# Approximate values from a learned model for real and hypothetical materials (not calculations)

ML-r2SCAN run on Y5Mg3Mn5Si3Ni3B2 (space group P1) finished: heat of formation = -0.42 eV per atom
ML-r2SCAN run on aluminum vanadium oxide AlVO4 (space group R3m) finished: heat of formation = -2.84 eV per atom
ML-r2SCAN run on CaPdCuZn intermetallic (space group R3m) finished: heat of formation = -0.41 eV per atom
ML-r2SCAN+rVV10 run on RbSnSbTe3 (space group P21/m) finished: heat of formation = -0.50 eV per atom
ML-r2SCAN run on platinum gold zinc germanide PtAuZnGe3 (space group P4/nmm) finished: heat of formation = -0.12 eV per atom
ML-r2SCAN run on yttrium scandium tin carbide Y2Sc2Sn2C (space group I4/mmm) finished: heat of formation = -0.95 eV per atom
ML-r2SCAN run on strontium rhodium germanide Sr4RhGe (space group R3m) finished: heat of formation = -0.35 eV per atom
ML-r2SCAN run on CaYCu8Sn intermetallic (space group C2/m) finished: heat of formation = -0.18 eV per atom